Rough figures, taken from calculations and perturbed at random

[approximate HSE06] monoclinic HfO2, interstitial H atom with one Sn atom in place of a host Hf atom as its nearest neighbour: -1/-3 level relative to the VBM = 5.27 eV